Values estimated by a neural network for possibly hypothetical materials.

[ML-r2SCAN+rVV10 and r2SCAN] Al6Mo2Se9S4 (Pm): electron Frohlich coupling = 0.75
[ML-r2SCAN] La2Rh3Zn4Ir (P-4m2): lowest plasmon = 12.2 eV
[ML-r2SCAN] RaPdSi (P213, #198): net moment = 0.000 μB/atom
[ML-r2SCAN] Sc3Hf2Zr (P21/m, #11): mean interband ε2 from 800 to 2500 nm = 36.6
[ML-r2SCAN] CdDy2O4 (Cmcm): electron Frohlich coupling = 1.97
[ML-r2SCAN+rVV10 with HSE06 band edges] Fm-3m NaF(100)/Fm-3m CaF2(110) heterojunction: conduction offset (film less substrate) = -0.47 eV
[ML-r2SCAN] YZn2Si6Sn5Au (P-6m2, #187): resistivity times mean free path along worst axis = 97 ×10⁻¹⁶ Ω m²
[ML-r2SCAN+U] La3EuV3Zn3Cu6O22 (P-6m2): Poisson ratio = 0.351